Estimated by a model fitted to DFT

ML-r²SCAN+rVV10 run on hexagonal PdTe(10-11) on orthorhombic HfTe5(010) finished: interface separation energy = 0.55 J m⁻²
ML-r²SCAN+rVV10 run on anti-ThCr2Si2-type Gd2BiO2(001) on cubic MgAu(111) finished: interface separation energy = 2.04 J m⁻²
ML-r²SCAN+rVV10 run on cubic LaH2(110) on tetragonal SrWO4(001) (remark: this method failed a lab check: work of separation) finished: interface separation energy = 0.96 J m⁻²
ML-r²SCAN+rVV10 run on Pnnm InS(100) on Pnma CsPbBr3(010) finished: interface separation energy = 0.24 J m⁻²
ML-r²SCAN+rVV10 run on Rh(001)/zabuyelite-structured Li2CO3(001) stack (remark: this method failed a lab check: a work of adhesion's change between two substrates) finished: work of interfacial separation per unit area = 0.69 J m⁻²
ML-r²SCAN+rVV10 run on Co(0001)/Mo-terminated cubic perovskite-structured SrMoO3(001) stack (remark: this method has passed no lab check, and failed one on pairs that react) finished: work of interfacial separation per unit area = 2.49 J m⁻²
ML-r²SCAN+rVV10 run on trigonal SrZn2P2(0001) on rhombohedral RbSmS2(0001) finished: interface separation energy = 0.26 J m⁻²
ML-r²SCAN+rVV10 run on Im-3m Nb(100) on R-3c TeO3(01-12) (remark: this method failed a lab check: work of separation) finished: interface separation energy = 7.6 J m⁻²
ML-r²SCAN+rVV10 run on cubic HoTl(100) on pyrite-type PdAs2(100) finished: interface separation energy = 2.93 J m⁻²
ML-r²SCAN+rVV10 run on cubic K2SiF6(110) on hexagonal MoS2(0001) finished: interface separation energy = 0.22 J m⁻²
ML-r²SCAN+rVV10 run on cubic Laves phase ZrW2(100) on scheelite-type SrZnF4(001) (remark: this method failed a lab check: work of separation) finished: interface separation energy = 1.9 J m⁻²
ML-r²SCAN+rVV10 run on tetragonal MoO2(100) on cubic V3Sn(110) finished: interface separation energy = 4.18 J m⁻²